* lanthanum hafnium zirconium oxide (La2Hf3ZrO11) (C2/m): ML-r2SCAN predicted gap slope with log volume -0.4 eV